Compound  Space group  Method  Remark  Result
amorphous Si0.75La0.18Mg0.07OxNy (N/(N+O) = 0.26)  -  ML-HSE  a learned potential made the glass  estimated Eg including tail states 4.56 eV
a-Sr0.8Mg0.2O/SiGe insulator-semiconductor interface  -  ML-r2SCAN with hybrid band edges  a learned potential made the glass; this method failed a lab check  conduction band offset (barrier for electrons) 1.39 eV
Na2BiIO6  Fm-3m, #225  ML-r²SCAN  -  effective mass of holes 0.86 m0
Bi3TeSe2  P-3m1, #164  ML-r2SCAN+rVV10  without LO-TO splitting  highest phonon wavenumber at q = 0 (without LO–TO splitting) 169 cm⁻¹